{"formula": "film of hexagonal WSe2(0001) on cubic BaTe(100)", "xc": "ML-r2SCAN+rVV10 with HSE06 band edges", "valence band step from BaTe to WSe2 [eV]": -0.38}
{"formula": "film of chalcopyrite AgInTe2(001) on HfO2(010) (Pbca)", "xc": "ML-r2SCAN+rVV10 with HSE06 band edges", "valence band step from HfO2 to AgInTe2 [eV]": 3.66}
{"formula": "film of cubic AlSb(110) on orthorhombic Bi2TeO5(100)", "xc": "ML-r2SCAN+rVV10 with HSE06 band edges", "valence band step from Bi2TeO5 to AlSb [eV]": 2.43}
{"formula": "film of cubic BaF2(110) on tetragonal Ca4Sb2O(001)", "xc": "ML-r2SCAN+rVV10 with HSE06 band edges", "valence band step from Ca4Sb2O to BaF2 [eV]": -6.59}
{"formula": "Fm-3m SnF3(111) on I41/amd TiO2(112)", "xc": "ML-r2SCAN+rVV10 with HSE06 band edges", "valence band step from TiO2 to SnF3 [eV]": 0.95}
{"formula": "Fm-3m SrS(100) on Fm-3m CaS(100)", "xc": "ML-r2SCAN+rVV10 with HSE06 band edges", "valence band step from CaS to SrS [eV]": -0.01}
{"formula": "P6222 CrSi2(10-10) on P63/mmc MoSe2(0001)", "xc": "ML-r2SCAN+rVV10 with HSE06 band edges", "valence band step from MoSe2 to CrSi2 [eV]": 0.63}
{"formula": "film of orthorhombic Sr2PdO3(001) on cubic Ge(110)", "xc": "ML-r2SCAN+rVV10 with HSE06 band edges", "valence band step from Ge to Sr2PdO3 [eV]": -1.31}
{"formula": "film of SiC(100) (F-43m) on cubic InP(100)", "xc": "ML-r2SCAN+rVV10 with HSE06 band edges", "valence band step from InP to SiC [eV]": -0.62}
{"formula": "film of tetragonal BaMoO4(001) on trigonal AgScSe2(0001), fit 2", "xc": "ML-r2SCAN+rVV10 with HSE06 band edges", "valence band step from AgScSe2 to BaMoO4 [eV]": -4.01}
{"formula": "film of trigonal La2O2Se(01-11) on BaGeO3(100) (Amm2)", "xc": "ML-r2SCAN+rVV10 with HSE06 band edges", "valence band step from BaGeO3 to La2O2Se [eV]": 2.58}
{"formula": "film of pyrochlore-type La2Zr2O7(110) on tetragonal BaTiO3(110)", "xc": "ML-r2SCAN+rVV10 with HSE06 band edges", "valence band step from BaTiO3 to La2Zr2O7 [eV]": -0.08}